Estimated by a model fitted to DFT

{"compound": "bulk hexagonal BN", "system": "Co_i with charge 0", "method": "ML-predicted r2SCAN", "migration enthalpy [eV]": 0.19}
{"compound": "HfO2", "system": "0 state of interstitial S atoms, polar orthorhombic", "method": "surrogate HSE06", "migration energy [eV]": 0.99}